Compound	Space group	Case	Method	Adsorption energy of O by RPBE [eV]
Cu2ZnO3	Immm	(130) surface	ML-RPBE	2.66